Estimated by a model fitted to DFT

Within ML-r²SCAN+rVV10, Pa(101) [I4/mmm] on a HfSi(210) [Pnma] substrate is found to have a work per unit area to separate the interface into two free surfaces of 3.07 J/m^2.
Pm-3m VRh3(111) on Pm-3m SrTiO3(100) was studied in ML-r²SCAN+rVV10 (remark: this method failed a lab check: work of separation), where its work per unit area to separate the interface into two free surfaces equals 1.91 J/m^2.
Within ML-r²SCAN+rVV10, Sc$_{3}$InN(100) [Pm$\bar{3}$m] on a KBr(100) [Fm$\bar{3}$m] substrate (remark: this method failed a lab check: work of separation) is found to have a work per unit area to separate the interface into two free surfaces of 0.68 J/m^2.
Within ML-r²SCAN+rVV10, NbP(001) [I4$_{1}$md] on an InSe(0001) [P$\bar{6}$m2] substrate (remark: this method failed a lab check: work of separation) is found to have a work per unit area to separate the interface into two free surfaces of 1.9 J/m^2.
Within ML-r²SCAN+rVV10, Fm-3m PaAs(100) on P63/mmc WSe2(0001) (remark: this method failed a lab check: work of separation) is found to have a work per unit area to separate the interface into two free surfaces of 0.53 J/m^2.
Within ML-r²SCAN+rVV10, HfGeTe$_{4}$(010) [Cmc2$_{1}$] on a RbSmO$_{2}$(10$\bar{1}$4) [R$\bar{3}$m] substrate is found to have a work per unit area to separate the interface into two free surfaces of 0.46 J/m^2.
PrMg(100) [Pm$\bar{3}$m] on a NbN(100) [Fm$\bar{3}$m] substrate was studied in ML-r²SCAN+rVV10, where its work per unit area to separate the interface into two free surfaces equals 2.07 J/m^2.
Within ML-r²SCAN+rVV10, Pmn21 WTe2(001) on R-3m Bi(01-12) is found to have a work per unit area to separate the interface into two free surfaces of 0.28 J/m^2.
Y(0001) on ZrC(001) (rock salt structure) was studied in ML-r²SCAN+rVV10 (remark: this method has passed no lab check, and failed one on pairs that react), where its reversible work per unit area to separate the interface into two free surfaces equals 2.59 J/m^2.
Pt(001) on LiGaO$_{2}$(100) (β-NaFeO2 type) was studied in ML-r²SCAN+rVV10 (remark: this method failed a lab check: a work of adhesion's change between two substrates), where its reversible work per unit area to separate the interface into two free surfaces equals 1.95 J/m^2.
Within ML-r²SCAN+rVV10, W(111) [Im$\bar{3}$m] on a Na$_{2}$PtO$_{2}$(001) [Immm] substrate (remark: this method failed a lab check: work of separation) is found to have a work per unit area to separate the interface into two free surfaces of 1.22 J/m^2.
Nb$_{4}$O$_{5}$(100) [P4$_{2}$/nmc] on a SiGe(110) [F$\bar{4}$3m] substrate was studied in ML-r²SCAN+rVV10 (remark: this method failed a lab check: work of separation), where its work per unit area to separate the interface into two free surfaces equals 2.7 J/m^2.
Pm-3n W(100) on I4/mmm ZrH2(101) was studied in ML-r²SCAN+rVV10, where its work per unit area to separate the interface into two free surfaces equals 3.57 J/m^2.
Within ML-r²SCAN+rVV10, Fm-3m K2O(110) on Fm-3m CeO2(110) is found to have a work per unit area to separate the interface into two free surfaces of 1.32 J/m^2.
Within ML-r²SCAN+rVV10, TaIr$_{3}$(111) [Pm$\bar{3}$m] on a TaSi$_{2}$(0001) [P6$_{4}$22] substrate is found to have a work per unit area to separate the interface into two free surfaces of 5.36 J/m^2.
Within ML-r²SCAN+rVV10, Li(110) on Ca-ended CaZrO$_{3}$(010) (orthorhombic perovskite type) (remark: this method failed a lab check: a work of adhesion's change between two substrates) is found to have a reversible work per unit area to separate the interface into two free surfaces of 0.99 J/m^2.
Within ML-r²SCAN+rVV10, LaPb$_{3}$(111) [Pm$\bar{3}$m] on a MoSe$_{2}$(0001) [P6$_{3}$/mmc] substrate (remark: this method failed a lab check: work of separation) is found to have a work per unit area to separate the interface into two free surfaces of 0.44 J/m^2.
PrCd(100) [Pm$\bar{3}$m] on a BaMg$_{2}$As$_{2}$(10$\bar{1}$1) [P$\bar{3}$m1] substrate was studied in ML-r²SCAN+rVV10 (remark: this method failed a lab check: work of separation), where its work per unit area to separate the interface into two free surfaces equals 1.17 J/m^2.
Within ML-r²SCAN+rVV10, TiSe$_{2}$(0001) [P$\bar{3}$m1] on a W$_{2}$C(101) [Pbcn] substrate is found to have a work per unit area to separate the interface into two free surfaces of 2.14 J/m^2.
Sr$_{2}$Nb$_{5}$O$_{9}$(001) [P4/mmm] on a HfH$_{2}$(101) [I4/mmm] substrate was studied in ML-r²SCAN+rVV10, where its work per unit area to separate the interface into two free surfaces equals 1.68 J/m^2.
Cu(110) [Fm$\bar{3}$m] on a Li$_{2}$CN$_{2}$(100) [I4/mmm] substrate was studied in ML-r²SCAN+rVV10 (remark: this method failed a lab check: work of separation), where its work per unit area to separate the interface into two free surfaces equals 0.85 J/m^2.
Within ML-r²SCAN+rVV10, Nb$_{3}$Ge(110) [Pm$\bar{3}$n] on a HfMo$_{2}$(110) [Fd$\bar{3}$m] substrate is found to have a work per unit area to separate the interface into two free surfaces of 6.1 J/m^2.
Ag$_{2}$SO$_{4}$(001) [Fddd] on a SrBiO$_{3}$(011) [P2$_{1}$/c] substrate was studied in ML-r²SCAN+rVV10, where its work per unit area to separate the interface into two free surfaces equals 1.12 J/m^2.
Within ML-r²SCAN+rVV10, InTe(100) [Fm$\bar{3}$m] on an Ag$_{2}$BaGeS$_{4}$(001) [I$\bar{4}$2m] substrate (remark: this method failed a lab check: work of separation) is found to have a work per unit area to separate the interface into two free surfaces of 0.39 J/m^2.
Within ML-r²SCAN+rVV10, YN(100) [Fm$\bar{3}$m] on a Cs$_{2}$O(0001) [R$\bar{3}$m] substrate is found to have a work per unit area to separate the interface into two free surfaces of 0.26 J/m^2.
CuI(110) [F$\bar{4}$3m] on a Rb$_{2}$Te(110) [Fm$\bar{3}$m] substrate was studied in ML-r²SCAN+rVV10, where its work per unit area to separate the interface into two free surfaces equals 0.46 J/m^2.
P42/mnm IrO2(110) on P-6m2 LiPd(10-11) was studied in ML-r²SCAN+rVV10, where its work per unit area to separate the interface into two free surfaces equals 2.61 J/m^2.
Within ML-r²SCAN+rVV10, Hf$_{3}$AlN(001) [Cmcm] on a RbAgO(101) [I4/mmm] substrate (remark: this method failed a lab check: work of separation) is found to have a work per unit area to separate the interface into two free surfaces of 2.42 J/m^2.
Within ML-r²SCAN+rVV10, I-42m Cu2ZnSiTe4(103) on I-42d AgGaSe2(103) is found to have a work per unit area to separate the interface into two free surfaces of 0.86 J/m^2.
Within ML-r²SCAN+rVV10, Cu$_{2}$GeS$_{3}$(010) [Cc] on a Ba$_{2}$ZnSb$_{2}$(010) [Ibam] substrate is found to have a work per unit area to separate the interface into two free surfaces of 0.8 J/m^2.
Ru(0001) [P6$_{3}$/mmc] on a HoMg(110) [Pm$\bar{3}$m] substrate was studied in ML-r²SCAN+rVV10, where its work per unit area to separate the interface into two free surfaces equals 3.63 J/m^2.
ZnS(10$\bar{1}$0) [P6$_{3}$mc] [4H polytype] on a Cu$_{2}$HgSiS$_{4}$(010) [Pmn2$_{1}$] substrate was studied in ML-r²SCAN+rVV10, where its work per unit area to separate the interface into two free surfaces equals 0.56 J/m^2.